Machine-learning estimates, not calculations

compound & space group & system & theory & migration barrier [eV] \\
\hline
cadmium telluride (CdTe) & F$\bar{4}$3m, No. 216 & $\mathrm{Ru_{i}}$ migration, zinc-blende, q = +1 & ML-r2SCAN meta-GGA & 0.66 \\
ZrO2 & P42/nmc & Cl migration by the vacancy mechanism, tetragonal, on O's site, paired with a vacancy of O, charge +1 & estimated r2SCAN meta-GGA & 2.23 \\
silicon nitride (Si$_{3}$N$_{4}$) & P6$_{3}$/m, No. 176 & $\mathrm{C_{i}}$ migration, β-phase, q = 0 & ML-estimated r2SCAN meta-GGA & 1.1 \\
germanium dioxide (GeO$_{2}$) & P4$_{2}$/mnm, No. 136 & $\mathrm{Sb_{i}}$ migration, rutile, q = +5 & estimated r2SCAN meta-GGA & 2.05 \\
Ga2O3 & C2/m & As migration by the vacancy mechanism, β-phase, on Ga's site, paired with a vacancy of Ga, charge -3 & ML-HSE06 hybrid DFT & 2.85 \\
zirconium silicate (ZrSiO$_{4}$) & I4$_{1}$/amd, No. 141 & C–vacancy pair moving on the O sublattice, zircon-type, q = -2 & surrogate r2SCAN meta-GGA & 3.91 \\
YAG (Y$_{3}$Al$_{5}$O$_{12}$) & Ia$\bar{3}$d, No. 230 & $\mathrm{B_{i}}$ migration, garnet, q = +1 & ML-predicted r2SCAN meta-GGA & 1.25 \\
Al2O3 & C2/m & N migration by the interstitial mechanism, θ-phase, charge +1 & ML-r2SCAN meta-GGA & 1.57 \\
beryllium oxide (BeO) & P6$_{3}$mc, No. 186 & $\mathrm{Ga_{i}}$ migration, wurtzite, q = 0 & ML-estimated r2SCAN meta-GGA & 1.04 \\
carbon (C) & Fd$\bar{3}$m, No. 227 & $\mathrm{Ti_{i}}$ migration, diamond-cubic, q = +4 & ML-r2SCAN meta-GGA & 2.29 \\
tin dioxide (SnO$_{2}$) & P4$_{2}$/mnm, No. 136 & Y–vacancy pair moving on the Sn sublattice, rutile, q = -5 & surrogate r2SCAN meta-GGA & 2.74 \\
Ta & Im-3m & C migration by the vacancy mechanism, bcc, on Ta's site, paired with a vacancy of Ta & surrogate r2SCAN meta-GGA & 1.64 \\
tungsten disulfide (WS$_{2}$) & P6$_{3}$/mmc, No. 194 & $\mathrm{Pd_{i}}$ migration, bulk 2H, q = 0 & ML-predicted HSE06 hybrid DFT & 1.13 \\
silicon carbide (SiC) & P6$_{3}$mc, No. 186 & Y–vacancy pair moving on the Si sublattice, 4H, q = -2 & ML-predicted HSE06 hybrid DFT & 3.94 \\
aluminum arsenide (AlAs) & F$\bar{4}$3m, No. 216 & Si–vacancy pair moving on the Al sublattice, zinc-blende, q = -2 & surrogate r2SCAN meta-GGA & 2.39 \\
zinc sulfide (ZnS) & F$\bar{4}$3m, No. 216 & $\mathrm{Ru_{i}}$ migration, zinc-blende, q = +2 & surrogate HSE06 hybrid DFT & 1.33 \\
indium oxide (In$_{2}$O$_{3}$) & Ia$\bar{3}$, No. 206 & $\mathrm{Ag_{i}}$ migration, bixbyite, q = +2 & ML-estimated r2SCAN meta-GGA & 0.85 \\
hafnium silicate (HfSiO$_{4}$) & I4$_{1}$/amd, No. 141 & $\mathrm{Y_{i}}$ migration, zircon-type, q = +3 & ML-HSE06 hybrid DFT & 0.9 \\
aluminum nitride (AlN) & P6$_{3}$mc, No. 186 & $\mathrm{Mn_{i}}$ migration, wurtzite, q = +2 & ML-estimated HSE06 hybrid DFT & 1.83 \\
TiN & Fm-3m & Sn migration by the vacancy mechanism, rock-salt, on N's site, paired with a vacancy of N & surrogate r2SCAN meta-GGA & 3.98 \\